Crystal & Space group & Functional & Result \\
\hline
CdHgS₄Zn₂ & I-42m & ML-DFT (r2SCAN) & elastic modulus c44 33.9 GPa \\
Ta3Cr8Ga & Cmmm & ML-DFT (r2SCAN) & volume-specific absorption cross-section σ_abs/V of a small sphere in H₂O (400–700 nm) 8.78 μm²/μm³ \\